Surrogate-model predictions for materials that may not exist (not calculations).

With ML-GGA-PBEsol, we obtain for strontium rhodium germanide (SrRh2Ge2) (space group I4/mmm, #139) a shear modulus of 62 GPa. Calculations on a SrS(100) [Fm-3m]/SrGa2O4(001) [Pnma] stack with ML-r²SCAN+rVV10 with HSE06 band edges yield a valence offset (film less substrate) of 1.5 eV. With ML-r²SCAN+rVV10, we obtain for Mg2Ge2Bi (space group Cmmm, #65) a plasma frequency of 6.1 eV. Calculations on CuMoF6 (space group R-3) with ML-r²SCAN+U and HSE06 yield an electronic permittivity of 3.9.